compound; space group; method; remark; result
NH4HCO3; Pccn; ML-r2SCAN+rVV10; -; mh* along c 7.2 m0
tetragonal MnRh3Zn4; P4/mmm; ML-r2SCAN; -; g(EF) 0.301 per eV per atom
S3Y2Co2; C2/m; ML-r2SCAN; -; bulk modulus (K) 79 GPa
orthorhombic Ca5As4S; Immm; ML-r2SCAN; -; root mean square (RMS) electron velocity on the Fermi surface 5.27 ×10⁵ m/s
monoclinic KScGeTe3; P2_1/m; ML-r2SCAN+rVV10 and r2SCAN; -; hole Fröhlich parameter αh 1.27
hexagonal Hf5Sn3C; P6_3/mcm; ML-r2SCAN; -; Poisson ratio 0.242
orthorhombic Ac2As; Pnma; ML-r2SCAN; -; imaginary part of the dielectric constant due to interband transitions at 2 eV 11.0
hexagonal SrAl12O19 (strontium dodecaaluminate); P6_3mc; ML-r2SCAN; -; stiffness matrix element C33 367 GPa
rhombohedral Y2NiZnO6; R-3; ML-r2SCAN+U and HSE06; -; double refraction 0.050
Cs2TaO2Br4; I4/mmm; ML-r2SCAN+rVV10 shifted to the HSE06 gap; -; RI at 589 nm (polarization ⊥ c) 1.87
monoclinic NaScPd2Se6O20; C2/m; ML-r2SCAN; -; energy offset of the second conduction band from the first 0.23 eV
BaSr4PuTl2Te8; P3m1; ML-r2SCAN+rVV10 shifted to the HSE06 gap; -; n at 589 nm 2.47
cubic LiZrGaCo4Pt; Fm-3m; ML-r2SCAN; -; abs((N_↑ − N_↓)/(N_↑ + N_↓)) at EF 2.8 %
monoclinic Y3GaGe3; C2/m; ML-r2SCAN; -; R at λ = 633 nm 47.6 %
monoclinic K2Cu2O3; Pc; ML-r2SCAN; -; Eb (hole polaron) 203 meV
rhombohedral Pt2Ti3Sb(PO4)6; R3; ML-r2SCAN+U shifted to the HSE06 gap; -; direct absorption edge (α = 10 μm⁻¹) 1.75 eV
rhombohedral LaPd5P2; R-3m; ML-r2SCAN; -; R at λ = 650 nm 49.3 %
AsSCl; Pnma; ML-r2SCAN+rVV10; -; cohesion energy 2.94 eV per atom
orthorhombic Ac3LaMg4Fe4O16; Imma; ML-HSE06; -; average volume per atom 12.1 Å³/atom
Sr2BiGaSe5; Cmc21; ML-r2SCAN with spin–orbit coupling; -; spin splitting ΔEVB 13.53 meV
non-crystalline Te0.91Ge0.09; -; ML-r2SCAN+rVV10; a learned potential made the glass; mean coordination number 2.4
tetragonal U2AlBiN; P4/mmm; ML-r2SCAN; -; lowest-energy plasmon 14.4 eV
Cs2Na2CeY2S7; P2/c; ML-r2SCAN+rVV10; -; electron effective mass for density of states calculations 30 m0
trigonal SrMn(BO3)2; P-31c; ML-r2SCAN+U; -; energy of the lowest non-ferromagnetic order relative to the ferromagnetic state -3 meV per magnetic atom